PbGeO<sub>3</sub> in Cm, (010) slab, from the bulk band edges; ML-hybrid DFT (HSE06); ionization potential: 6.99 eV
Cd<sub>2</sub>AlTaY<sub>2</sub>Li<sub>6</sub>S<sub>12</sub> in R-3m; ML-DFT (r2SCAN); hole mass: 0.96 m_e
MoSr<sub>3</sub>O<sub>6</sub> in C2/m; ML-DFT (r2SCAN); mean linear thermal expansion at 300 K: 9.4 ppm/K
amorphous Hf0.8Al0.2O1.9 on SiGe; ML-r2SCAN with hybrid band edges (remark: a learned potential made the glass; this method failed a lab check); electron barrier: 2.11 eV
Ba₂SbRuO₇ in Pc; ML-r2SCAN and r2SCAN+rVV10; static dielectric constant: 19.6
SrHg2Se2S in Cmc21, (110) surface; ML-r2SCAN+rVV10; surface energy: 0.37 J/m²
V<sub>3</sub>Mg<sub>2</sub>La<sub>3</sub>O<sub>14</sub> in P1; ML-hybrid DFT (HSE06); estimated band gap: 4.65 eV
CNi<sub>2</sub>Si<sub>2</sub>O<sub>8</sub> in P2<sub>1</sub>/c; ML-hybrid DFT (HSE06); estimated band gap: 5.21 eV
Zn<sub>5</sub>Cu<sub>2</sub>Rh in I4/mmm, (001) slab; ML-DFT (r2SCAN); work function: 4.03 eV
amorphous SiO2/HfO2 with an oxide layer of 75% Sn and 25% Ga; ML-DFT (r2SCAN) (remark: a learned potential made the glass; this method failed a lab check; the HfO2 is largely crystalline); threshold shift: 0.019 V
In(101) on Y2SiO5(−111) (X2 oxyorthosilicate structure); ML-r2SCAN+rVV10 with HSE06 band edges; electron barrier: 2.60 eV
Fm-3m Pt(100) on Pmc21 AlInN2(100) [wurtzite (11-20)]; ML-r2SCAN+rVV10 with HSE06 band edges (remark: this method failed a lab check); electron barrier: 0.99 eV
Pd<sub>4</sub>BiSi<sub>12</sub> in I-43m; ML-DFT (r2SCAN); formation energy: -0.06 eV per atom
Cd<sub>2</sub>Ba<sub>2</sub>P<sub>2</sub>S in R-3m; ML-hybrid DFT (HSE06); estimated band gap: 1.74 eV
AsKPtH<sub>6</sub> in F-43m; ML-DFT (r2SCAN); static dielectric constant: 7.1
Au<sub>2</sub>GaMgCs<sub>6</sub> in R-3m, (10-11) slab; ML-r2SCAN+rVV10; surface energy: 0.17 J/m²
ErGa<sub>3</sub>/Ge (110) stack; ML-r2SCAN with HSE06 band edges (remark: this method failed a lab check; 4f levels left out); electron barrier: 0.49 eV
Al<sub>3</sub>GaN<sub>4</sub> in Pm, Ce<sub>Ga</sub> center, at the defect's most favorable μ limit; ML-r2SCAN with HSE06 band edges (remark: further charges may be stable); formation energy with Fermi level in mid gap: 2.97 eV
ZrSiS/single-layer SnSe; ML-r2SCAN+rVV10 with HSE06 band edges (remark: this method failed a lab check); electron barrier: 1.33 eV
Cu<sub>14</sub>In<sub>4</sub>EuGe<sub>7</sub> in P-3m1; ML-DFT (r2SCAN); formation energy: -0.06 eV per atom
Al<sub>3</sub>Be<sub>3</sub>Ca<sub>2</sub>PN<sub>8</sub> in Pnma, N<sub>Al</sub> center, at the defect's most favorable μ limit; ML-r2SCAN with HSE06 band edges (remark: further charges may be stable); formation energy with Fermi level in mid gap: 7.13 eV
Ti<sub>3</sub>C<sub>2</sub>Cl<sub>2</sub>/single-layer Sb<sub>2</sub>Te<sub>3</sub>; ML-r2SCAN+rVV10 with HSE06 band edges (remark: this method failed a lab check); electron barrier: 0.16 eV
Ca6Zn5In in Cmmm; ML-DFT (r2SCAN); plasma frequency: 4.94 eV
AlMn<sub>2</sub>C in P6<sub>3</sub>/mmc; ML-DFT (r2SCAN); estimated band gap: 0.00 eV
TiS on H-terminated diamond(110); ML-r2SCAN with HSE06 band edges (remark: this method failed a lab check); electron barrier: 4.91 eV
Ge<sub>0.96875</sub>Si<sub>0.03125</sub>/GaAs heterojunction, strained to GaAs (001); ML-HSE06+SOC (remark: this method failed a lab check); electron barrier from the first layer into the second: 0.00 eV
CaMg4Au2 in P42/mnm, (201) surface; ML-DFT (r2SCAN); work function: 3.52 eV
amorphous Ge29As12Se59; an ML model of a learned potential; density: 4.20 g/cm³
Sr2ZnReO6 in Fddd; ML-DFT (r2SCAN); shear modulus: 53 GPa
TiSc<sub>3</sub>P<sub>4</sub> in Cmmm; ML-DFT (r2SCAN); formation energy: -1.58 eV per atom
amorphous strontium hafnium niobium aluminum oxide (Sr<sub>0.42</sub>Hf<sub>0.34</sub>Nb<sub>0.18</sub>Al<sub>0.06</sub>O<sub>1.64</sub>); ML-r2SCAN with HSE06's shift (remark: a learned potential made the glass; this method failed a lab check); estimated Tauc gap: 4.80 eV
Zr5C2 in C2/c, (11-2) surface; ML-r2SCAN+rVV10; surface energy: 2.23 J/m²